Machine-learning estimates, not calculations

[ML-estimated HSE06 hybrid DFT] hexagonal gallium(III) nitride, F–Ti defect pair (F_i–Ti_Ga): binding energy E_b (Ti_Ga^+1 + F_i^-1 ⇌ (Ti_Ga–F_i)^0, energy cost of separating the pair) = 0.97 eV
[surrogate HSE06 hybrid DFT] beta-silicon nitride (space group P63/m, no. 176), Br–Al defect pair (Br_N–Al_Si) (remark: shallow levels aren't counted): (+1/−1) level relative to the valence band maximum = 3.97 eV
[ML-HSE06 hybrid DFT] wurtzite zinc(II) oxide (space group P63mc, no. 186), N–Be defect pair (N_i–Be_Zn) (remark: shallow levels aren't counted): (0/−1) level's depth below the conduction band minimum = 0.56 eV
[estimated r2SCAN meta-GGA] HfO2 (space group P21/c), Ba migration by the vacancy mechanism, monoclinic, on Hf's site, paired with a vacancy of Hf, charge -6: migration barrier = 3.18 eV
[ML-predicted HSE06 hybrid DFT] m-zirconium oxide, Y–Sb defect pair (Y_Zr–Sb_Zr) (remark: shallow levels aren't counted): (0/−2) level relative to the valence band maximum = 3.76 eV
[surrogate HSE06 hybrid DFT] beta-gallia (space group C2/m, no. 12), Mo–Hf defect pair (Mo_Ga–Hf_Ga): binding energy E_b (Hf_Ga^+1 + Mo_Ga^0 ⇌ (Hf_Ga–Mo_Ga)^+1, energy cost of separating the pair) = 0.07 eV
[surrogate HSE06 hybrid DFT] 3C-silicon carbide, vacancy–Cl defect pair (V_C–Cl_C): binding energy E_b (Cl_C^+1 + V_C^+1 ⇌ (Cl_C–V_C)^+2, energy cost of separating the pair) = 1.54 eV
[ML-HSE06 hybrid DFT] theta-aluminium oxide, K–Ni defect pair (K_i–Ni_Al): binding energy E_b (Ni_Al^0 + K_i^+1 ⇌ (Ni_Al–K_i)^+1, energy cost of separating the pair) = 0.26 eV
[estimated HSE06 hybrid DFT] C (space group Fd-3m), Be on C's site next to Be on C's site (remark: shallow levels aren't counted): (0/−1) level's depth below the conduction band minimum = 3.4 eV
[ML-r2SCAN meta-GGA] zincblende boron nitride, diffusion of N-site I via N vacancies, 3+ charge state: migration barrier = 7.41 eV
[surrogate r2SCAN meta-GGA] wurtzite beryllia, interstitial Hf (Hf_i) diffusion, 4+ charge state: migration barrier = 2.6 eV
[surrogate HSE06 hybrid DFT] ZrSiO4 (space group I41/amd), Al on Zr's site next to Hf on Si's site: binding energy E_b (Al_Zr^+1 + Hf_Si^0 ⇌ (Al_Zr–Hf_Si)^+1, energy cost of separating the pair) = 0.7 eV